# Machine-learning estimates for real and hypothetical materials (not calculations)

ML-r²SCAN run on ThCr2Si2-type Co2Si2Sm finished: Pugh's ratio B/G = 1.4
ML-r²SCAN+U run on monoclinic O5SiSrTi (C2/c, no. 15) finished: Pugh's ratio B/G = 2.1
ML-r²SCAN+rVV10 run on orthorhombic CuLaS5Sb2 (Cmc21, no. 36) finished: Pugh's ratio B/G = 1.9
ML-r²SCAN run on tetragonal CuSr5Zr2 (I4/mcm, no. 140) finished: Pugh's ratio B/G = 1.9
ML-r²SCAN run on rhombohedral Al7InPd2Se2Sr4 (R3, no. 146) finished: Pugh's ratio B/G = 1.8
ML-r²SCAN+rVV10 run on tetragonal ordered Ga0.5Al0.5Sb (P-4m2, no. 115) finished: Pugh's ratio B/G = 1.7
ML-r²SCAN run on Mg4Ti6V3Zn2O3 (P4132) finished: Pugh's ratio B/G = 1.5
ML-r²SCAN run on monoclinic Hf2InIr (C2/m, no. 12) finished: Pugh's ratio B/G = 2.4
ML-r²SCAN run on monoclinic La2MnSi2 (C2/m, no. 12) finished: Pugh's ratio B/G = 1.4
ML-r²SCAN run on orthorhombic IrPd7Si16Zr16 (Amm2, no. 38) finished: Pugh's ratio B/G = 1.9
ML-r²SCAN+rVV10 run on Cu4Sn3ZrO12 (Pmm2) finished: Pugh's ratio B/G = 2.3
ML-r²SCAN+U run on monoclinic MnO2OsRaS4 (P21/m, no. 11) finished: Pugh's ratio B/G = 2.1
ML-r²SCAN run on monoclinic HScSe2 (P21/m, no. 11) finished: Pugh's ratio B/G = 1.8
ML-r²SCAN run on monoclinic scandium(III) sulfide (P21/m, no. 11) finished: Pugh's ratio B/G = 1.8
ML-r²SCAN run on cubic Bi4InSe8 (F-43m, no. 216) finished: Pugh's ratio B/G = 5.0
ML-r²SCAN run on tetragonal La8Sc (I4/mmm, no. 139) finished: Pugh's ratio B/G = 1.6